Machine-learning estimates, not calculations

* 4H-carborundum, (Mn_i + Li_C) complex: ML-predicted HSE06 hybrid DFT (remark: shallow levels aren't counted) charge-state transition level (-/2-) referenced to the VBM 2.64 eV